{"compound": "a-Ge27S29Te44", "method": "ML-r²SCAN+rVV10", "remark": "a learned potential made the glass", "formation energy E_f [eV/atom]": -0.08}
{"compound": "amorphous Y46Sr36Hf18 oxide", "method": "ML-r²SCAN+rVV10", "remark": "a learned potential made the glass", "formation energy E_f [eV/atom]": -3.57}
{"compound": "amorphous La57Ba43 oxide", "method": "ML-r²SCAN+rVV10", "remark": "a learned potential made the glass", "formation energy E_f [eV/atom]": -3.30}
{"compound": "amorphous Si46Zr32Ge22 oxynitride with 42% N", "method": "ML-r²SCAN+rVV10", "remark": "a learned potential made the glass", "formation energy E_f [eV/atom]": -2.09}
{"compound": "amorphous Si82S9Ca9 oxide", "method": "ML-r²SCAN+rVV10", "remark": "a learned potential made the glass", "formation energy E_f [eV/atom]": -2.92}
{"compound": "B12Fe78Hf10 metallic glass", "method": "ML-r²SCAN", "remark": "a learned potential made the glass", "formation energy E_f [eV/atom]": 0.04}
{"compound": "a-Al0.8Y0.2O1.5", "method": "ML-r²SCAN+rVV10", "remark": "a learned potential made the glass", "formation energy E_f [eV/atom]": -3.37}
{"compound": "a-S83W17", "method": "ML-r²SCAN+rVV10", "remark": "a learned potential made the glass", "formation energy E_f [eV/atom]": -0.25}
{"compound": "a-Ge26S60Te14", "method": "ML-r²SCAN+rVV10", "remark": "a learned potential made the glass", "formation energy E_f [eV/atom]": -0.19}
{"compound": "a-C30Fe53H17 (mass density 1.793 g cm⁻³)", "method": "ML-r²SCAN+rVV10", "remark": "a learned potential made the glass", "formation energy E_f [eV/atom]": 0.42}
{"compound": "amorphous Al51Zr31Ti18 oxide", "method": "ML-r²SCAN+rVV10", "remark": "a learned potential made the glass", "formation energy E_f [eV/atom]": -3.39}
{"compound": "amorphous Sr72N10B10H8 at 2.279 g/cm³", "method": "ML-r²SCAN+rVV10", "remark": "a learned potential made the glass", "formation energy E_f [eV/atom]": -0.18}
{"compound": "amorphous Hf53Ti36Ta11 oxide", "method": "ML-r²SCAN+rVV10", "remark": "a learned potential made the glass", "formation energy E_f [eV/atom]": -3.50}
{"compound": "a-As15Se40Te45", "method": "ML-r²SCAN+rVV10", "remark": "a learned potential made the glass", "formation energy E_f [eV/atom]": 0.08}
{"compound": "amorphous Si61B39 oxynitride with 52% N", "method": "ML-r²SCAN+rVV10", "remark": "a learned potential made the glass", "formation energy E_f [eV/atom]": -1.77}
{"compound": "amorphous Si25S43Te32", "method": "ML-r²SCAN+rVV10", "remark": "a learned potential made the glass", "formation energy E_f [eV/atom]": -0.35}
{"compound": "a-Hf0.79Mg0.21OxNy (N/(N+O) = 0.41)", "method": "ML-r²SCAN+rVV10", "remark": "a learned potential made the glass", "formation energy E_f [eV/atom]": -2.75}
{"compound": "a-Si0.55Al0.33Zr0.12O1.835", "method": "ML-r²SCAN+rVV10", "remark": "a learned potential made the glass", "formation energy E_f [eV/atom]": -3.09}
{"compound": "amorphous Te39Sb36Ga25 oxide", "method": "ML-r²SCAN+rVV10", "remark": "a learned potential made the glass", "formation energy E_f [eV/atom]": -1.44}
{"compound": "a-Ta0.48Zr0.2Y0.17Si0.15OxNy (N/(N+O) = 0.16)", "method": "ML-r²SCAN+rVV10", "remark": "a learned potential made the glass", "formation energy E_f [eV/atom]": -2.99}
{"compound": "amorphous Ni50Hf25Zr25", "method": "ML-r²SCAN", "remark": "a learned potential made the glass", "formation energy E_f [eV/atom]": -0.33}
{"compound": "B11Co41Fe48 metallic glass", "method": "ML-r²SCAN", "remark": "a learned potential made the glass", "formation energy E_f [eV/atom]": 0.05}
{"compound": "amorphous N59Mg22B19 oxide", "method": "ML-r²SCAN+rVV10", "remark": "a learned potential made the glass", "formation energy E_f [eV/atom]": -1.73}
{"compound": "amorphous N62B22Ti16", "method": "ML-r²SCAN", "remark": "a learned potential made the glass", "formation energy E_f [eV/atom]": -1.18}
{"compound": "amorphous Al63Nb22Sr15 oxide", "method": "ML-r²SCAN+rVV10", "remark": "a learned potential made the glass", "formation energy E_f [eV/atom]": -3.16}
{"compound": "a-Ga0.7Si0.23Nb0.07O1.685", "method": "ML-r²SCAN+rVV10", "remark": "a learned potential made the glass", "formation energy E_f [eV/atom]": -2.30}
{"compound": "a-Si0.49Hf0.29Nb0.14Ga0.08O2.03", "method": "ML-r²SCAN+rVV10", "remark": "a learned potential made the glass", "formation energy E_f [eV/atom]": -3.08}
{"compound": "a-Ge0.73Ti0.18Nb0.09O2.045", "method": "ML-r²SCAN+rVV10", "remark": "a learned potential made the glass", "formation energy E_f [eV/atom]": -2.09}
{"compound": "a-In0.59Ga0.3Si0.11O1.555", "method": "ML-r²SCAN+rVV10", "remark": "a learned potential made the glass", "formation energy E_f [eV/atom]": -1.99}
{"compound": "amorphous In53Bi29Ni18 oxide", "method": "ML-r²SCAN+rVV10", "remark": "a learned potential made the glass", "formation energy E_f [eV/atom]": -1.61}
{"compound": "a-Mg0.61Si0.39OxNy (N/(N+O) = 0.41)", "method": "ML-r²SCAN+rVV10", "remark": "a learned potential made the glass", "formation energy E_f [eV/atom]": -2.19}
{"compound": "a-Ge31Sb16Te53", "method": "ML-r²SCAN+rVV10", "remark": "a learned potential made the glass", "formation energy E_f [eV/atom]": 0.06}